Calculated results with some random noise added

We ran approximate HSE06 on a complex of an In_Hf substitution and substitutional strontium on the hafnium sublattice in monoclinic HfO2 (P21/c) and found that its binding energy of the pair in charge state -3 is -0.66 eV.